ML estimates for real and hypothetical materials (not first-principles results)

Calculations on monoclinic CsK2InCl4 in P2/m with ML-HSE yield an estimated E_g (direct) of 4.3 eV.